Task: estimate the ML-r2SCAN result for the (221) orthorhombic WFe6Al5 surface (Cmmm).
Answer: surface formation energy 2.05 J m⁻²

Q: What does ML-r2SCAN+rVV10 give for a GaSb(110)/AgIn5Se8(001) stack (remark: this method failed a lab check)?
A: The ideal work of separation is 0.32 J m⁻².

Task: estimate the ML-HSE06 with spin–orbit coupling result for ZnSe0.5625Te0.4375/GaAs0.0625Sb0.9375 on GaAs(001) (remark: this method failed a lab check).
Answer: conduction band offset ΔE_c (positive if lower in ZnSe0.5625Te0.4375) -0.20 eV

Q: What does ML-r2SCAN with HSE06 band edges give for In on Tm's site in Tm3B5O12 (Pmna) (remark: further charges may be stable; 4f levels left out)?
A: The acceptor level (1-/0) above E_v is 5.33 eV.

Q: What does ML-r2SCAN+rVV10 give for monoclinic FrBaPSe4 (P2_1/m)?
A: The predicted VBM–CBM gap is 1.89 eV.

Q: What does ML-r2SCAN and r2SCAN+rVV10 give for monoclinic Cs2Hg3I8·H2S (Cm)?
A: The static dielectric constant is 9.4.

Q: What does ML-r2SCAN give for a neutral Y vacancy in La3YO6 (R-3) (Y-rich)?
A: The ΔE_f is 13.47 eV.

Q: What does ML-r2SCAN give for LaThCo4 (F-43m)?
A: The bulk elastic modulus is 106 GPa.

Task: estimate the ML-r2SCAN with HSE06's shift result for amorphous Sb50Te24Se26 (remark: a learned potential made the glass; this method failed a lab check).
Answer: predicted E_g (Tauc) 0.65 eV

Task: estimate the ML-r2SCAN result for NdO_x-inserted amorphous SiO2/HfO2 (remark: a learned potential made the glass; this method failed a lab check; the HfO2 is largely crystalline).
Answer: V_th shift -0.574 V

Task: estimate the ML-r2SCAN0 result for tetragonal La23GdO32Cl8 (P4mm).
Answer: formation enthalpy -3.63 eV/atom

Q: What does ML-r2SCAN give for rhombohedral FeIr4Si (R-3m)?
A: The plasma frequency ω_p is 5.19 eV.

Q: What does ML-r2SCAN give for tetragonal ScMnAsO (P4/nmm)?
A: The predicted VBM–CBM gap is 0.31 eV.

Q: What does ML-r2SCAN+rVV10 with HSE06 band edges give for the point defect H_i in tetragonal ordered InAs0.5P0.5 (I-42d) (remark: further charges may be stable)?
A: The donor level (0/1+) above E_v is 0.91 eV.

Q: What does an ML model of a dielectric-dependent hybrid with spin–orbit coupling give for the junction between BaSnO3 and SrxPb1−xZrO3 (x = 0.5) (substrate: NdScO3(001)) (remark: this method failed a lab check)?
A: The conduction band offset ΔE_c (positive if lower in BaSnO3) is 2.18 eV.

Q: What does ML-r2SCAN+rVV10 with HSE06 band edges give for Mg on Ga's site in InGaAs2 (I-42d) (in the growth that favours it most) (remark: further charges may be stable)?
A: The energy of defect formation with the Fermi level at the gap centre is 0.41 eV.

Task: estimate the ML-r2SCAN+rVV10 result for amorphous 83.5La2O3·16.5TiO2 (remark: a learned potential made the glass).
Answer: mass density ρ_m 6.08 g cm⁻³

Q: What does ML-r2SCAN with HSE06 band edges give for LaPd5 on β-Ga2O3(001) (remark: this method failed a lab check)?
A: The n-type Schottky barrier height is 0.42 eV.

Q: What does ML-r2SCAN+rVV10, quasi-harmonic to first order give for cubic MgSb (F-43m)?
A: The direction-averaged linear expansion coefficient α_L(300 K) computed with the r2SCAN functional is 5.8 10⁻⁶/K.

Q: What does ML-r2SCAN+U give for monoclinic RbV2Fe4CO13 (P2/c) (remark: without LO-TO splitting)?
A: The ω_max(Γ) is 1366 cm⁻¹.

Task: estimate the ML-r2SCAN+U result for MnCo3Ni4O8 (P-1) (remark: without LO-TO splitting).
Answer: ω_max(Γ) 548 cm⁻¹

Task: estimate the ML-HSE06 with spin–orbit coupling result for the junction between In0.375Ga0.625As0.8125Sb0.1875 and In0.25Al0.75As0.5Sb0.5 (substrate: GaSb(001)) (remark: this method failed a lab check).
Answer: conduction band offset ΔE_c (positive if lower in In0.375Ga0.625As0.8125Sb0.1875) 1.04 eV

Q: What does ML-r2SCAN+rVV10 give for triclinic CuZn3AlS5 (P1)?
A: The m_e* is 0.227 m0.

Task: estimate the ML-r2SCAN result for Zn2Y3 (C2/m).
Answer: predicted VBM–CBM gap 0.00 eV

Q: What does ML-r2SCAN give for monoclinic Zr6Pd5As (C2/m)?
A: The electron-phonon resistivity at 300 K is 105 uOhm cm.

Q: What does ML-r2SCAN+rVV10 give for the (10-1) monoclinic Ti7MnO6F15 surface (Cc)?
A: The surface formation energy is 0.71 J m⁻².

Q: What does ML-r2SCAN give for monoclinic Ca2Si2As3P (C2)?
A: The formation enthalpy is -0.71 eV/atom.

Task: estimate the ML-r2SCAN+rVV10 result for amorphous In44Ge6Te50 (remark: a learned potential made the glass).
Answer: mass density ρ_m 5.88 g cm⁻³

Task: estimate the ML-HSE06 with spin–orbit coupling result for the junction between InAs and Hg0.125Cd0.6875Mg0.1875Se (substrate: AlSb(001)) (remark: this method failed a lab check).
Answer: valence band offset ΔE_v (positive if lower in Hg0.125Cd0.6875Mg0.1875Se) 0.81 eV

Task: estimate the ML-HSE06 with spin–orbit coupling result for the junction between In0.3125Ga0.6875As0.8125Sb0.1875 and InxAl1−xAs (x = 0.6875) (substrate: InP(001)) (remark: this method failed a lab check).
Answer: conduction band offset ΔE_c (positive if lower in In0.3125Ga0.6875As0.8125Sb0.1875) 0.17 eV

Task: estimate the ML-r2SCAN result for BaSnB6 (Cmce).
Answer: formation enthalpy -0.25 eV/atom

Q: What does an ML model of a learned potential give for amorphous 25.8Ta2O5-46.5MgO-27.7SiO2 (mol%)?
A: The ρ_mass is 5.15 g cm⁻³.